| Formula | Theory | Remark | Result |
|---|---|---|---|
| trigonal Ac₂O₃ (0001)/orthorhombic Sc₂S₃ (001) junction | ML-r²SCAN+rVV10 with HSE06 band edges | - | VBO (Ac₂O₃ relative to Sc₂S₃) -1.0 eV |
| tetragonal AgYTe₂ (100)/tetragonal CdZnTe₂ (100) [zincblende (110)] junction | ML-r²SCAN+rVV10 with HSE06 band edges | - | VBO (AgYTe₂ relative to CdZnTe₂) 0.1 eV |
| tetragonal SrO₂ (001)/fluorite CaF₂ (110) junction | ML-r²SCAN+rVV10 with HSE06 band edges | - | VBO (SrO₂ relative to CaF₂) 3.4 eV |
| SiO₂ (001) [P4₁2₁2]/cubic RbCaF₃ (100) junction | ML-r²SCAN+rVV10 with HSE06 band edges | - | VBO (SiO₂ relative to RbCaF₃) 0.4 eV |
| rhombohedral MgB₉N (0001)/wurtz-stannite AgCd₂GaS₄ (010) junction | ML-r²SCAN+rVV10 with HSE06 band edges | - | VBO (MgB₉N relative to AgCd₂GaS₄) 0.8 eV |
| orthorhombic BaGeO₃ (001)/cubic Ge (111) junction, lattice match 2 | ML-r²SCAN+rVV10 with HSE06 band edges | - | VBO (BaGeO₃ relative to Ge) -4.2 eV |
| spinel Mg₂GeO₄ (111)/monoclinic Nb₂O₅ (100) junction | ML-r²SCAN+rVV10 with HSE06 band edges | - | VBO (Mg₂GeO₄ relative to Nb₂O₅) -0.4 eV |
| orthorhombic CaCl₂ (010)/trigonal CaZn₂P₂ (101̄1) junction | ML-r²SCAN+rVV10 with HSE06 band edges | - | VBO (CaCl₂ relative to CaZn₂P₂) -3.8 eV |
| C2/m BiSe2(100) on Fm-3m CaS(100) | ML-r²SCAN+rVV10 with HSE06 band edges | - | VBO (BiSe₂ relative to CaS) 0.8 eV |
| hexagonal K₃As (101̄0)/rhombohedral LaAlO₃ (011̄2) junction | ML-r²SCAN+rVV10 with HSE06 band edges | - | VBO (K₃As relative to LaAlO₃) 2.6 eV |
| cubic BaS (100)/cubic SiGe (110) junction | ML-r²SCAN+rVV10 with HSE06 band edges | - | VBO (BaS relative to SiGe) -2.1 eV |
| perovskite SrBiO₃ (010)/chalcopyrite CuInTe₂ (001) junction | ML-r²SCAN+rVV10 with HSE06 band edges | - | VBO (SrBiO₃ relative to CuInTe₂) -0.7 eV |
| Fm-3m Li2O(111) on Pnma LaFeO3(110), fit 3 | ML-r²SCAN+rVV10 with HSE06 band edges | - | VBO (Li₂O relative to LaFeO₃) 0.2 eV |
| C2/m BaBiO3(010) on F-43m GaP(100) | ML-r²SCAN+rVV10 with HSE06 band edges | - | VBO (BaBiO₃ relative to GaP) -0.1 eV |
| P21/c La2Si2O7(011) on Pmn21 Cu3PSe4(010) | ML-r²SCAN+rVV10 with HSE06 band edges | - | VBO (La₂Si₂O₇ relative to Cu₃PSe₄) -1.5 eV |
| P63/mmc MoTe2(0001) on P63mc ZnO(10-10) | ML-r²SCAN+rVV10 with HSE06 band edges | - | VBO (MoTe₂ relative to ZnO) 1.4 eV |
| Fm-3m CaF2(111) on C2/c Ta2O5(100) | ML-r²SCAN+rVV10 with HSE06 band edges | - | VBO (CaF₂ relative to Ta₂O₅) -2.0 eV |
| Fm-3m CaF2(111) on P-3m1 Ge2As2Te5(0001) | ML-r²SCAN+rVV10 with HSE06 band edges | - | VBO (CaF₂ relative to Ge₂As₂Te₅) -4.9 eV |
| cubic NaCl (110)/half-Heusler TmNiSb (100) junction | ML-r²SCAN+rVV10 with HSE06 band edges | 4f levels left out | VBO (NaCl relative to TmNiSb) -5.6 eV |
| rhombohedral SbI₃ (0001)/foordite SnNb₂O₆ (100) junction | ML-r²SCAN+rVV10 with HSE06 band edges | - | VBO (SbI₃ relative to SnNb₂O₆) -0.7 eV |
| rhombohedral NaYS₂ (0001)/zircon-type CaCrO₄ (100) junction | ML-r²SCAN+rVV10 with HSE06 band edges | - | VBO (NaYS₂ relative to CaCrO₄) 3.0 eV |
| orthorhombic AlInN₂ (100) [wurtzite (11-20)]/orthorhombic BaMgF₄ (010) junction | ML-r²SCAN+rVV10 with HSE06 band edges | - | VBO (AlInN₂ relative to BaMgF₄) 5.1 eV |
| orthorhombic YCuS₂ (100)/orthorhombic Bi₂GeO₅ (110) junction, lattice match 2 | ML-r²SCAN+rVV10 with HSE06 band edges | - | VBO (YCuS₂ relative to Bi₂GeO₅) 2.1 eV |
| trigonal SiO₂ (101̄0)/TiO₂ (112) [I4₁/amd] junction | ML-r²SCAN+rVV10 with HSE06 band edges | - | VBO (SiO₂ relative to TiO₂) -0.8 eV |